Estimates, from a fitted model

ML-estimated formation enthalpy [eV/at.]
Ac2Se3 (P-3m1) | -2.34
Mo6Th23 | -0.07
plutonium disulfide (PuS2) | -1.86
ThMo3 | -0.02
Ce0.06Th0.94C0.99 | -0.60
UZr2S6 | -1.76
actinium trifluoride (AcF3) (P6_3/m) | -4.43
U2SiH4S10 | -0.87
UTm6In2S15 | -1.86
plutonium diselenide (PuSe2) | -1.62
U0.05Li4Cu0.95AsO5.5 | -1.95
Cs2ThF6 | -3.82
PuCaO3 | -3.47
U2MnN3 | -1.41
UNi | -0.20
AgPo | -0.02